Machine-learning estimates, not calculations

[estimated HSE06] o-hafnium dioxide (space group Pca21, #29), Se-for-O substitution complexed with a Be-for-Hf substitution (remark: shallow levels aren't counted): transition level above valence band (+4/+2) = 1.39 eV